Surrogate-model predictions

hexagonal La2O3, nearest-neighbor V_{O}–Mn_{i} pair by ML-predicted HSE06 hybrid DFT → complex binding energy (V_{O}^•• + Mn_{i}^••• -> (V_{O}-Mn_{i})^•••••, energy cost of separating the pair) -0.36 eV
polar orthorhombic HfO2 [#29], nearest-neighbor Li_{Hf}–Ni_{i} pair by ML-predicted HSE06 hybrid DFT → complex binding energy (Li_{Hf}′′′ + Ni_{i}^•• -> (Li_{Hf}-Ni_{i})′, energy cost of separating the pair) 2.62 eV
alpha-quartz SiO2 [P3221], C on O's site next to Sr on Si's site by ML-estimated HSE06 hybrid DFT → complex binding energy (C_{O}^× + Sr_{Si}′′ -> (C_{O}-Sr_{Si})′′, energy cost of separating the pair) 0.29 eV
zincblende GaAs, nearest-neighbor As_{Ga}–Ti_{Ga} pair by ML-predicted HSE06 hybrid DFT → complex binding energy (As_{Ga}^•• + Ti_{Ga}^• -> (As_{Ga}-Ti_{Ga})^•••, energy cost of separating the pair) -0.54 eV
rhombohedral AlLaO3, nearest-neighbor V_{Al}–V_{Al} pair by surrogate HSE06 hybrid DFT → complex binding energy (V_{Al}′′′ + V_{Al}^× -> (V_{Al}-V_{Al})′′′, energy cost of separating the pair) 0.49 eV
α-GaN, nearest-neighbor Mn_{Ga}–O_{i} pair by ML-predicted HSE06 hybrid DFT → complex binding energy (p-type limit, EF = Ev, energy cost of separating the pair) 0.28 eV
corundum (Al2O3), nearest-neighbor C_{Al}–Cu_{Al} pair by estimated HSE06 hybrid DFT → complex binding energy (neutral pair from neutral constituents, energy cost of separating the pair) 4.51 eV
rutile (TiO2), nearest-neighbor Be_{Ti}–C_{i} pair by ML-predicted HSE06 hybrid DFT → complex binding energy (Be_{Ti}′′ + C_{i}^•••• -> (Be_{Ti}-C_{i})^••, energy cost of separating the pair) 1.76 eV
β-Si3N4, nearest-neighbor Ca_{Si}–Hf_{Si} pair by estimated HSE06 hybrid DFT → complex binding energy (EF = Ev + Eg/2, energy cost of separating the pair) 0.14 eV
monoclinic ZrO2, nearest-neighbor V_{O}–V_{O} pair by ML-HSE06 hybrid DFT → complex binding energy (Fermi level at the host's own trapped hole's level, energy cost of separating the pair) -0.45 eV
wurtzite AlN [#186], nearest-neighbor Ge_{Al}–Mn_{Al} pair by ML-predicted HSE06 hybrid DFT → complex binding energy (p-type limit, EF = Ev, energy cost of separating the pair) -1.1 eV
hafnon (HfSiO4), nearest-neighbor Sn_{Hf}–Ta_{Si} pair by surrogate HSE06 hybrid DFT → complex binding energy (Sn_{Hf}′′ + Ta_{Si}^• -> (Sn_{Hf}-Ta_{Si})′, energy cost of separating the pair) 1.43 eV
diamond-cubic Ge [#227], nearest-neighbor Pt_{Ge}–Li_{i} pair by ML-estimated HSE06 hybrid DFT → complex binding energy (neutral pair from neutral constituents, energy cost of separating the pair) 0.86 eV
h-BN [#194], nearest-neighbor C_{N}–Zr_{B} pair by ML-HSE06 hybrid DFT → complex binding energy (C_{N}^× + Zr_{B}^• -> (C_{N}-Zr_{B})^•, energy cost of separating the pair) 0.16 eV
4H-SiC, nearest-neighbor Cl_{C}–W_{Si} pair by ML-estimated HSE06 hybrid DFT → complex binding energy (Cl_{C}^•• + W_{Si}^• -> (Cl_{C}-W_{Si})^•••, energy cost of separating the pair) 0.99 eV
α-quartz GeO2 [#152], nearest-neighbor N_{O}–Zn_{Ge} pair by surrogate HSE06 hybrid DFT → complex binding energy (neutral pair from neutral constituents, energy cost of separating the pair) 2.36 eV
ceria (CeO2) [#225], nearest-neighbor F_{O}–V_{O} pair by estimated HSE06 hybrid DFT → complex binding energy (F_{O}^• + V_{O}^× -> (F_{O}-V_{O})^•, energy cost of separating the pair) 0.03 eV
indium gallium zinc oxide (InGaZnO4) [#10], nearest-neighbor Al_{Zn}–Ti_{Ga} pair, compositionally ordered alloy by surrogate HSE06 hybrid DFT → complex binding energy (Al_{Zn}^• + Ti_{Ga}^• -> (Al_{Zn}-Ti_{Ga})^••, energy cost of separating the pair) -0.28 eV
MgO [Fm-3m], As on O's site next to N on O's site by estimated HSE06 hybrid DFT → complex binding energy (n-type limit, EF = Ec, energy cost of separating the pair) -0.29 eV
CuAu-I ordered In0.5Ga0.5As, nearest-neighbor Cd_{In}–V_{As} pair, compositionally ordered alloy by ML-HSE06 hybrid DFT → complex binding energy (Cd_{In}′ + V_{As}^• + 2 h⁺ -> (Cd_{In}-V_{As})^••, energy cost of separating the pair) 0.67 eV
zincblende Si0.5Ge0.5 [#216], nearest-neighbor Cd_{Si}–Sb_{Si} pair, compositionally ordered alloy by ML-HSE06 hybrid DFT → complex binding energy (p-type limit, EF = Ev, energy cost of separating the pair) 0.1 eV
antiferrodistortive TiSrO3, nearest-neighbor Zn_{Sr}–Zr_{Ti} pair by surrogate HSE06 hybrid DFT → complex binding energy (Zn_{Sr}′′ + Zr_{Ti}^× -> (Zn_{Sr}-Zr_{Ti})′′, energy cost of separating the pair) 0 eV
zincblende InP [#216], nearest-neighbor Hf_{In}–V_{P} pair by surrogate HSE06 hybrid DFT → complex binding energy (Hf_{In}^• + V_{P}^• -> (Hf_{In}-V_{P})^••, energy cost of separating the pair) -0.26 eV
2H-WS2 [P63/mmc], F on S's site next to interstitial C by estimated HSE06 hybrid DFT → complex binding energy (F_{S}^× + C_{i}^• -> (F_{S}-C_{i})^•, energy cost of separating the pair) 1.89 eV
zinc-blende GaP [F-43m], Mg on Ga's site next to Ta on Ga's site by ML-estimated HSE06 hybrid DFT → complex binding energy (neutral pair from neutral constituents, energy cost of separating the pair) 1.75 eV
zinc-blende CdTe [F-43m], Ga on Cd's site next to Y on Cd's site by estimated HSE06 hybrid DFT → complex binding energy (Ga_{Cd}^• + Y_{Cd}^• -> (Ga_{Cd}-Y_{Cd})^••, energy cost of separating the pair) -0.2 eV
ordered Hf0.5Zr0.5O2 [#7], nearest-neighbor Y_{Zr}–Zn_{Hf} pair, compositionally ordered alloy by ML-predicted HSE06 hybrid DFT → complex binding energy (Y_{Zr}′ + Zn_{Hf}^× -> (Y_{Zr}-Zn_{Hf})′, energy cost of separating the pair) 0.61 eV
2H-MoS2 [P63/mmc], Ag on Mo's site next to a vacancy of Mo by estimated HSE06 hybrid DFT → complex binding energy (n-type limit, EF = Ec, energy cost of separating the pair) 0.3 eV
tetragonal rutile SnO2, nearest-neighbor Be_{Sn}–Zn_{Sn} pair by estimated HSE06 hybrid DFT → complex binding energy (neutral pair from neutral constituents, energy cost of separating the pair) 1.62 eV
2H-WSe2 [P63/mmc], Ti on W's site next to interstitial H by ML-HSE06 hybrid DFT → complex binding energy (p-type limit, EF = Ev, energy cost of separating the pair) 0.47 eV
copper oxide (Cu2O) [#224], nearest-neighbor Na_{Cu}–F_{i} pair by estimated HSE06 hybrid DFT → complex binding energy (Na_{Cu}^× + F_{i}′ -> (Na_{Cu}-F_{i})′, energy cost of separating the pair) 0.59 eV
zincblende ZnS [#216], nearest-neighbor S_{i}–Zn_{i} pair by ML-estimated HSE06 hybrid DFT → complex binding energy (S_{i}^× + Zn_{i}^•• -> (S_{i}-Zn_{i})^••, energy cost of separating the pair) 0.52 eV